Learned estimates of DFT results for materials that may not exist

Crystal, Theory, Remark, Result
interface of β-(Al0.75Ga0.25)2O3 with β-Al0.75In0.25GaO3 (substrate: β-Al1.25Ga0.75O3(001)), an ML model of a dielectric-dependent hybrid+SOC, this method failed a lab check, conduction-band offset (β-Al0.75In0.25GaO3 minus β-Al1.5Ga0.5O3) -1.00 eV
interface of β-(Al0.375Ga0.625)2O3 with β-Al0.5In0.25Ga1.25O3 (substrate: β-In0.25Ga1.75O3(001)), an ML model of a dielectric-dependent hybrid+SOC, this method failed a lab check, conduction-band offset (β-Al0.5In0.25Ga1.25O3 minus β-Al0.75Ga1.25O3) -0.39 eV
interface of lanthanum scandate with LaGa0.25Sc0.75O3 (substrate: PrScO3(001)), an ML model of a dielectric-dependent hybrid+SOC, this method failed a lab check, conduction-band offset (LaGa0.25Sc0.75O3 minus LaScO3) 0.16 eV
interface of SrSn0.25Ti0.75O3 with YLuO3 (substrate: KTaO3(001)), an ML model of a dielectric-dependent hybrid+SOC, this method failed a lab check, conduction-band offset (YLuO3 minus SrSn0.25Ti0.75O3) 3.10 eV
interface of LaAlTe3 with lead metastannate (substrate: LaAl0.25Sc0.75O3(001)), an ML model of a dielectric-dependent hybrid+SOC, this method failed a lab check, conduction-band offset (PbSnO3 minus LaAlTe3) -0.58 eV
KNbO3/PbSnO3 on KTa0.5Sb0.5O3(001), an ML model of a dielectric-dependent hybrid+SOC, this method failed a lab check, conduction-band offset (PbSnO3 minus KNbO3) 0.63 eV
interface of lead titanate with Ba0.5Pb0.5ZrO3 (substrate: NdGaO3(001)), an ML model of a dielectric-dependent hybrid+SOC, this method failed a lab check, conduction-band offset (Ba0.5Pb0.5ZrO3 minus PbTiO3) 1.15 eV
interface of silver tantalate with strontium stannate (substrate: LSAT(001)), an ML model of a dielectric-dependent hybrid+SOC, this method failed a lab check, conduction-band offset (SrSnO3 minus AgTaO3) 0.34 eV
interface of PbZr0.25Ti0.75O3 with lead metagermanate (substrate: SrHf0.75Ti0.25O3(001)), an ML model of a dielectric-dependent hybrid+SOC, this method failed a lab check, conduction-band offset (PbGeO3 minus PbZr0.25Ti0.75O3) -1.68 eV
KTa0.5Sb0.5O3/Ba0.5Ca0.5SnO3 on LaLuO3(001), an ML model of a dielectric-dependent hybrid+SOC, this method failed a lab check, conduction-band offset (Ba0.5Ca0.5SnO3 minus KTa0.5Sb0.5O3) -0.94 eV
interface of Ba0.5Sr0.5Zr0.5Hf0.5O3 with KNb0.5Sb0.5O3 (substrate: KNb0.5Sb0.5O3(001)), an ML model of a dielectric-dependent hybrid+SOC, this method failed a lab check, conduction-band offset (KNb0.5Sb0.5O3 minus Ba0.5Sr0.5Zr0.5Hf0.5O3) -1.34 eV
interface of β-Ga2O3 with β-(Al0.625Ga0.375)2O3 (substrate: β-AlIn0.25Ga0.75O3(010)), an ML model of a dielectric-dependent hybrid+SOC, this method failed a lab check, conduction-band offset (β-Al1.25Ga0.75O3 minus β-Ga2O3) 1.32 eV
interface of PbZr0.75Sn0.25O3 with lead metastannate (substrate: LaScO3(001)), an ML model of a dielectric-dependent hybrid+SOC, this method failed a lab check, conduction-band offset (PbSnO3 minus PbZr0.75Sn0.25O3) -0.53 eV
interface of lanthanum scandate with LaSc0.25In0.75O3 (substrate: KTaO3(001)), an ML model of a dielectric-dependent hybrid+SOC, this method failed a lab check, conduction-band offset (LaSc0.25In0.75O3 minus LaScO3) -0.53 eV
interface of β-(Al0.625Ga0.375)2O3 with β-Al0.5In0.25Ga1.25O3 (substrate: β-Ga2O3(001)), an ML model of a dielectric-dependent hybrid+SOC, this method failed a lab check, conduction-band offset (β-Al0.5In0.25Ga1.25O3 minus β-Al1.25Ga0.75O3) -0.91 eV
interface of KNb0.25Sb0.75O3 with potassium niobate (substrate: NdScO3(001)), an ML model of a dielectric-dependent hybrid+SOC, this method failed a lab check, conduction-band offset (KNbO3 minus KNb0.25Sb0.75O3) 0.39 eV
β-Al0.75Ga1.25O3/β-Al0.5In0.25Ga1.25O3 on β-Al0.5In0.5GaO3(010), an ML model of a dielectric-dependent hybrid+SOC, this method failed a lab check, conduction-band offset (β-Al0.5In0.25Ga1.25O3 minus β-Al0.75Ga1.25O3) -0.46 eV
interface of PbGe0.25Ti0.75O3 with K0.5Na0.5Ta0.5Nb0.5O3 (substrate: LaInO3(001)), an ML model of a dielectric-dependent hybrid+SOC, this method failed a lab check, conduction-band offset (K0.5Na0.5Ta0.5Nb0.5O3 minus PbGe0.25Ti0.75O3) -0.03 eV
interface of lead titanate with CaHf0.25Sn0.75O3 (substrate: LaGa0.5Sc0.5O3(001)), an ML model of a dielectric-dependent hybrid+SOC, this method failed a lab check, conduction-band offset (CaHf0.25Sn0.75O3 minus PbTiO3) 1.49 eV
interface of CaHf0.25Sn0.75O3 with lead hafnate (substrate: PbSnO3(001)), an ML model of a dielectric-dependent hybrid+SOC, this method failed a lab check, conduction-band offset (PbHfO3 minus CaHf0.25Sn0.75O3) -0.42 eV
interface of calcium zirconate with potassium niobate (substrate: Ba0.5Ca0.5TiO3(001)), an ML model of a dielectric-dependent hybrid+SOC, this method failed a lab check, conduction-band offset (KNbO3 minus CaZrO3) -2.90 eV
interface of barium titanate with PbSn0.5Ti0.5O3 (substrate: GdScO3(001)), an ML model of a dielectric-dependent hybrid+SOC, this method failed a lab check, conduction-band offset (PbSn0.5Ti0.5O3 minus BaTiO3) 0.55 eV
interface of β-Al1.25In0.5Ga0.25O3 with β-Al0.75In0.5Ga0.75O3 (substrate: β-Al1.25Ga0.75O3(010)), an ML model of a dielectric-dependent hybrid+SOC, this method failed a lab check, conduction-band offset (β-Al0.75In0.5Ga0.75O3 minus β-Al1.25In0.5Ga0.25O3) -0.47 eV
interface of β-Ga2O3 with β-(Al0.125Ga0.875)2O3 (substrate: β-Al0.25Ga1.75O3(010)), an ML model of a dielectric-dependent hybrid+SOC, this method failed a lab check, conduction-band offset (β-Al0.25Ga1.75O3 minus β-Ga2O3) 0.24 eV
interface of potassium tantalate with strontium stannate (substrate: SrSnO3(001)), an ML model of a dielectric-dependent hybrid+SOC, this method failed a lab check, conduction-band offset (SrSnO3 minus KTaO3) 0.11 eV
interface of lead zirconate with K0.5Ag0.5SbO3 (substrate: PbZr0.5Ti0.5O3(001)), an ML model of a dielectric-dependent hybrid+SOC, this method failed a lab check, conduction-band offset (K0.5Ag0.5SbO3 minus PbZrO3) -2.77 eV
CaHfO3/BiAlO3 on Ba0.5Pb0.5Hf0.25Sn0.75O3(001), an ML model of a dielectric-dependent hybrid+SOC, this method failed a lab check, conduction-band offset (BiAlO3 minus CaHfO3) -2.95 eV
interface of Ba0.5Sr0.5Zr0.25Sn0.75O3 with K0.5Ag0.5TaO3 (substrate: SrTi0.75Ge0.25O3(001)), an ML model of a dielectric-dependent hybrid+SOC, this method failed a lab check, conduction-band offset (K0.5Ag0.5TaO3 minus Ba0.5Sr0.5Zr0.25Sn0.75O3) -1.23 eV
interface of β-(Al0.125Ga0.875)2O3 with β-Ga2O3 (substrate: β-Al1.5Ga0.5O3(−201)), an ML model of a dielectric-dependent hybrid+SOC, this method failed a lab check, conduction-band offset (β-Ga2O3 minus β-Al0.25Ga1.75O3) -0.20 eV
interface of β-Ga2O3 with β-(Al0.75In0.25)2O3 (substrate: β-Al0.5In0.25Ga1.25O3(−201)), an ML model of a dielectric-dependent hybrid+SOC, this method failed a lab check, conduction-band offset (β-Al1.5In0.5O3 minus β-Ga2O3) 1.04 eV
interface of β-Ga2O3 with β-(Al0.75Ga0.25)2O3 (substrate: β-Ga2O3(010)), an ML model of a dielectric-dependent hybrid+SOC, this method failed a lab check, conduction-band offset (β-Al1.5Ga0.5O3 minus β-Ga2O3) 1.46 eV
SrSnO3/La0.5Bi0.5LuO3 on KTaO3(001), an ML model of a dielectric-dependent hybrid+SOC, this method failed a lab check, conduction-band offset (La0.5Bi0.5LuO3 minus SrSnO3) 1.26 eV